# Estimates from a network trained on simulations for known or invented materials (not calculations)

MoS2(0001) [P63/mmc]/BAs(111)A [F-43m] junction, lattice match 3 / ML-r2SCAN+rVV10 / interface dipole Δ 0.20 eV